Properties predicted by machine learning for materials that may not exist

Crystal & Theory & Remark & n-type Schottky barrier height [eV] \\
\hline
1L SnSe on a NiSi2(111) electrode & ML-r2SCAN+rVV10 with HSE06 band edges & this method failed a lab check & 0.82 \\
monolayer MoSSe (Se side down) on Sb(01-12) & ML-r2SCAN+rVV10 with HSE06 band edges & this method failed a lab check & 0.71 \\
1L SnS2 on a Pb(111) electrode & ML-r2SCAN+rVV10 with HSE06 band edges & this method failed a lab check & 0.16 \\
1L PbI2 on a ZrSiS electrode & ML-r2SCAN+rVV10 with HSE06 band edges & this method failed a lab check & 0.59 \\
1L BiOI on a Ti2CCl2 electrode & ML-r2SCAN+rVV10 with HSE06 band edges & this method failed a lab check & -0.04 \\
1L MoSSe (Se side down) on a TiSe2 electrode & ML-r2SCAN+rVV10 with HSE06 band edges & this method failed a lab check & 1.67 \\
1L GaTe on a HfSiS electrode & ML-r2SCAN+rVV10 with HSE06 band edges & this method failed a lab check & 1.14 \\
1L MoSSe (Se side down) on a Ni(111) electrode & ML-r2SCAN+rVV10 with HSE06 band edges & this method failed a lab check & 0.92 \\
1L PbI2 on an Au(110) electrode & ML-r2SCAN+rVV10 with HSE06 band edges & this method failed a lab check & 0.14 \\
1L InSe on a CoSi2(110) electrode & ML-r2SCAN+rVV10 with HSE06 band edges & this method failed a lab check & 0.51 \\
monolayer SnSe2 on PtTe & ML-r2SCAN+rVV10 with HSE06 band edges & this method failed a lab check & 0.17 \\
1L phosphorene on a Ca2N electrode & ML-r2SCAN+rVV10 with HSE06 band edges & this method failed a lab check & 0.34 \\
1L PtSe2 on a Cd(10-10) electrode & ML-r2SCAN+rVV10 with HSE06 band edges & this method failed a lab check & 0.68 \\
monolayer SnS on HfSiS & ML-r2SCAN+rVV10 with HSE06 band edges & this method failed a lab check & 1.60 \\
1L Bi2Te3 on a V(110) electrode & ML-r2SCAN+rVV10 with HSE06 band edges & this method failed a lab check & -0.60 \\
monolayer TiS3 on Pb(100) & ML-r2SCAN+rVV10 with HSE06 band edges & this method failed a lab check & 0.20 \\
1L ZrNCl on a TiN(110) electrode & ML-r2SCAN+rVV10 with HSE06 band edges & this method failed a lab check & -0.17 \\
1L GaS on a ZrC(100) electrode & ML-r2SCAN+rVV10 with HSE06 band edges & this method failed a lab check & 0.35 \\
monolayer SnSe2 on ZrSiTe & ML-r2SCAN+rVV10 with HSE06 band edges & this method failed a lab check & 0.24 \\
monolayer α-In2Se3 (tetrahedral In down) on Co(10-10) & ML-r2SCAN+rVV10 with HSE06 band edges & this method failed a lab check & 0.20 \\
1L GeSe on a NbC(100) electrode & ML-r2SCAN+rVV10 with HSE06 band edges & this method failed a lab check & 0.49 \\
1L PbI2 on a Cd(0001) electrode & ML-r2SCAN+rVV10 with HSE06 band edges & this method failed a lab check & -0.31 \\
1L WSSe (Se side down) on a CoSi2(111) electrode & ML-r2SCAN+rVV10 with HSE06 band edges & this method failed a lab check & 1.68 \\
monolayer PtTe2 on Td-WTe2 & ML-r2SCAN+rVV10 with HSE06 band edges & this method failed a lab check & 0.82 \\
1L PtSe2 on an IrTe2 electrode & ML-r2SCAN+rVV10 with HSE06 band edges & this method failed a lab check & 0.81 \\
monolayer SnSe2 on TiN(100) & ML-r2SCAN+rVV10 with HSE06 band edges & this method failed a lab check & 0.01 \\
1L phosphorene on a TaS2 electrode & ML-r2SCAN+rVV10 with HSE06 band edges & this method failed a lab check & 1.36 \\
1L α-In2Se3 (tetrahedral In down) on a Ru(0001) electrode & ML-r2SCAN+rVV10 with HSE06 band edges & this method failed a lab check & 0.15 \\
monolayer WSSe (Se side down) on RuAl(110) & ML-r2SCAN+rVV10 with HSE06 band edges & this method failed a lab check & 1.00 \\
monolayer BiOBr on Ru(11-20) & ML-r2SCAN+rVV10 with HSE06 band edges & this method failed a lab check & -0.52 \\
1L PtS2 on a 1T-TaS2 electrode & ML-r2SCAN+rVV10 with HSE06 band edges & this method failed a lab check & 0.96 \\
1L BiOBr on a Td-MoTe2 electrode & ML-r2SCAN+rVV10 with HSE06 band edges & this method failed a lab check & -0.11 \\